| formula | symmetry | case | functional | result |
|---|---|---|---|---|
| Ta$_{3}$Ni$_{4}$S$_{4}$ | I$\bar{4}$2m | - | ML-DFT (r2SCAN) | cell volume per atom 15.6 Å³ per atom |
| Ge$_{2}$SeTe | R3m | at T = 300 K | ML-r2SCAN+rVV10 | mode-heat-capacity-weighted average anharmonic linewidth as a percentage of frequency 2.18 |
| Sr$_{6}$LiCr$_{3}$Os$_{2}$O$_{16}$ | Pbcm | - | ML-r2SCAN+U | phonon contribution to the Helmholtz free energy (T = 200 K) 47.6 meV atom⁻¹ |
| LaScSbS | Immm | - | ML-r2SCAN+rVV10 | ε$_{2}$ at 633 nm 8.2 |
| zinc thiochromite (ZnCr$_{2}$S$_{4}$) | Fd$\bar{3}$m | at T = 300 K | ML-DFT (r2SCAN) | percent of lattice heat conduction due to interband phonon tunneling 1.5 |
| Rb$_{4}$Au$_{6}$Se$_{3}$S$_{2}$ | P$\bar{6}$2c | - | ML-r2SCAN shifted to the HSE06 gap | absorption coefficient at 589 nm from direct transitions 0.0 per μm |
| cesium dihydrogen phosphate (CsH$_{2}$PO$_{4}$) | Fdd2 | (110)-oriented surface | ML-DFT (r2SCAN) | mean of the two principal surface stresses (tension positive) 0.19 N/m |
| Sc$_{2}$Mn$_{4}$F$_{3}$C$_{3}$ | C2/c | - | ML-DFT (r2SCAN) | maximum plasma energy ħω_p 1.90 eV |
| Ba$_{3}$Rh$_{2}$HfO$_{9}$ | R3m | - | ML-DFT (r2SCAN) | 12 component of the elastic stiffness tensor in Voigt notation 94 GPa |
| MnAlGe$_{2}$ | Cmcm | - | ML-DFT (r2SCAN) | D$_{calc}$ 5.90 g/cc |
| Sn(NH$_{3}$)Br$_{2}$ | Cm | - | ML-DD-r2SCANH | minimum direct energy gap less the fundamental gap with the dielectric-dependent hybrid DD-r²SCANH 0.052 eV |
| MgAlON | Pca2$_{1}$ | - | ML-DFT (r2SCAN) | phonon contribution to the Helmholtz free energy (T = 50 K) 86.9 meV atom⁻¹ |
| Hg$_{3}$In$_{6}$Cl$_{7}$Se$_{2}$ | Imm2 | - | ML-r2SCAN+rVV10 | N(E$_{F}$) 0.149 per eV per atom |
| NiPd$_{2}$Ru$_{2}$Rh | P$\bar{3}$m1 | - | ML-DFT (r2SCAN) | perceptual lightness L* 90.1 |
| ScRh$_{3}$(100) [Pm$\bar{3}$m]/Ir(111) [Fm$\bar{3}$m] | - | - | ML-r2SCAN+rVV10 | work function of ScRh$_{3}$ minus that of Ir -0.77 eV |
| Rb$_{3}$Ag$_{7}$Pt | C2/c | - | ML-r2SCAN+rVV10 | D$_{calc}$ 6.86 g/cc |
| orthorhombic RbGeTaO5 | Pna21, no. 33 | - | ML-DD-r2SCANH with spin-orbit coupling | minimum direct energy gap less the fundamental gap with the dielectric-dependent hybrid DD-r²SCANH 0.017 eV |
| Ag$_{2}$TiSnS$_{4}$ | P4/m | - | ML-r2SCAN and PBEsol+U | 66 component of the elastic stiffness tensor in Voigt notation 9.8 GPa |
| Sr$_{2}$PdCuAl$_{4}$ | Amm2 | - | ML-DFT (r2SCAN) | Young's modulus E 89 GPa |
| Ca2YAg3 | P4/mmm | - | ML-DFT (r2SCAN) | Young's modulus E 52 GPa |
| WFe$_{4}$C$_{2}$ | Ibam | - | ML-DFT (r2SCAN) | abs(P(E$_{F}$)) 20.8 % |
| CaLa$_{2}$Se$_{4}$ | Cmcm | - | ML-r2SCAN+rVV10 | electron effective mass along c 1.33 m_0 |
| Y$_{3}$O$_{2}$F$_{5}$ | Pnma | - | ML-DFT (r2SCAN) | phonon contribution to the Helmholtz free energy (T = 1000 K) -257 meV atom⁻¹ |
| AuSb$_{2}$H$_{4}$F$_{16}$ | R$\bar{3}$ | - | ML-hybrid DFT (HSE06) | below-bandgap Fresnel reflectance 0.0352 |